The following values are all machine-learning estimates of the named functional's results, rather than calculations or measurements. Some random noise has been added.

The complex binding energy (positive means attraction) for neutral pair from neutral constituents for a pair made of the Fe interstitial and a La substitutional on Ge in zincblende Si0.5Ge0.5 (atomically ordered alloy), according to ML-HSE, is about 2.4 eV.
Here the association energy for neutral defects (energy released on pairing) for Cu on Si's site next to interstitial C in zinc-blende SiGe (F-43m, an ordered alloy) is given by ML-HSE as about 1.8 eV.
For an extra hydrogen atom between lattice sites trapped by a vacancy whose nearest neighbours include three As in diamond-cubic Ge (Fd-3m), the ML-HSE attachment energy (one extra neutral interstitial joining a neutral cluster, positive if bound) is 2.5 eV.
In this work, the total association energy (energy released when the vacancy and all dopants come together, all species neutral) for a vacant site bordered by two S and two Mg in substitutional positions in diamond-cubic Ge (Fd3̄m) at the ML-HSE level is 6.8 eV.
Turning to an interstitial molybdenum atom bound to the BeV complex in silicon-I (remark: all defects neutral), the ML-HSE incremental interstitial binding energy amounts to about 2.8 eV.
With ML-HSE, the pair binding energy for neutral pair from neutral constituents (energy released on pairing) for the vacancy-iron pair (V_Ge–Feᵢ) in zinc-blende Si₀.₅Ge₀.₅ (ordered mixed crystal) is 3.00 eV.
What does ML-HSE give for the stepwise interstitial binding energy of an extra lithium atom between lattice sites trapped by a vacancy whose nearest neighbours include two C in Ge (remark: all defects neutral)? about 3.21 eV.
We consider a substitutional W atom paired with an interstitial Zn atom in diamond cubic elemental silicon (Fd-3m, no. 227), for which the ML-HSE Eb (> 0 is attractive) for neutral pair from neutral constituents is 1.8 eV.
Turning to a pair made of Cu substituting for Si and Zn substituting for Ge (Cu_{Si}–Zn_{Ge}) in zinc-blende Si0.5Ge0.5 (ordered alloy phase), the ML-HSE association energy (energy cost of separating the pair) for neutral pair from neutral constituents amounts to 0.6 eV.
